# Estimates from a network trained on simulations

With ML-r2SCAN+D3, we obtain for a-Ge21Si8S71 (remark: a learned potential made the glass) a ΔEf of -0.32 eV/atom.
Calculations on a-Ge27Si8Se65 with ML-r2SCAN+D3 (remark: a learned potential made the glass) yield a ΔEf of -0.23 eV/atom.